At the ML-r²SCAN level, Mg2Be8C5 [I4/mmm] shows a ΔH$_f$ of -0.12 eV atom⁻¹.

At the ML model of a learned potential level, amorphous Si71Mg29 oxynitride with 33% N shows a specific mass of 2.69 g/cc.

According to ML-r2SCAN with HSE06's shift, amorphous Hf$_{0.91}$Lu$_{0.09}$O$_{0.78}$N$_{0.78}$ (remark: a learned potential made the glass; this method failed a lab check) has a predicted Tauc-plot optical bandgap of 3.21 eV.

According to ML-r2SCAN+rVV10, amorphous Al51Pd33Hf16 oxynitride with 22% N (remark: a learned potential made the glass) has a Young's modulus of 133 GPa.

According to ML-HSE06, AgCuSb$_2$Se$_4$ [P2$_1$/c, #14] has an electronic dielectric constant of 12.3.

According to ML-r²SCAN, MgSnO$_2$(OH)$_2$ [Pm, #6] (remark: without LO-TO splitting) has a highest Γ-point phonon frequency of 3357 cm-1.

At the ML-r2SCAN with HSE06 band edges level, the Mo$_3$Si/AlGaN$_2$ (0001) interface (remark: this method failed a lab check) shows an electron barrier height of 1.60 eV.

According to ML-r²SCAN, a dilute solid solution of gallium in gamma-Ni has a solution enthalpy referenced to the pure solute element of -0.98 eV.

At the ML-r²SCAN level, La4InSn3 [Pmm2] shows a predicted band gap of 0.00 eV.

According to an ML model of the study of a defect (r2SCAN, against HSE06's band edges), the H interstitial (H$_{\mathrm{i}}$) in Ba$_2$ZnO$_3$ [C2/c, #15] (remark: further charges may be stable) has a mid-gap defect formation energy in the most favourable chemical-potential limit of 0.88 eV.

According to ML-r²SCAN, a (101)-oriented surface of ScBi$_3$Se$_6$ [P2$_1$/m, #11] has a valence band maximum below the vacuum level of 5.13 eV.

At the ML-r2SCAN+rVV10 level, 1L-MoSi$_2$N$_4$ contacted by Td-WTe$_2$ shows a work per unit area to rigidly separate the interface of 0.26 J/m2.

At the ML-r²SCAN level, amorphous ZrO$_2$-HfO$_2$-SiO$_2$ (molar ratio 61:34:5) (remark: a learned potential made the glass) shows a static dielectric constant ε$_0$ of 21.2.

According to ML-r2SCAN with HSE06's shift, amorphous SiO$_2$–B$_2$O$_3$–ZrO$_2$ (69.5 mol% SiO$_2$, 19.8 mol% B$_2$O$_3$, 10.8 mol% ZrO$_2$) (remark: a learned potential made the glass; this method failed a lab check) has a predicted Tauc-plot optical bandgap of 6.31 eV.

At the ML-r²SCAN level, PbYHg$_3$Np$_3$O$_{13}$ [P6$_3$, #173] (temperature: 300) shows a Tr(κ$_L$)/3 of the isotopically pure material at 300 K (BTE, r2SCAN functional) of 1.15 W/(m·K).

At the ML-r2SCAN+rVV10 level, amorphous Si$_{0.91}$La$_{0.09}$O$_{1.6}$N$_{0.24}$ (remark: a learned potential made the glass) shows a gravimetric density of 2.79 g/cc.